formula & symmetry & system & theory & result \\
\hline
LiCd₂InS₄ & Cm & neutral vacant S site, sulfur-rich environment & ML-r²SCAN & defect formation energy 2.04 eV \\
SnSe(010) [Cmcm]/LiNbO₃(112̄0) stack & - & - & ML-r²SCAN+rVV10 with HSE06 band edges & valence offset (film less substrate) 4.16 eV \\
Ba2MnRuO6 & C2/m & - & ML-r²SCAN+U & mean electron mass 2.9 m_e \\
AgYTe₂(001)/rhombohedral Al₂O₃(011̄2) stack, fit 2 & - & - & ML-r²SCAN+rVV10 with HSE06 band edges & valence offset (film less substrate) 3.89 eV \\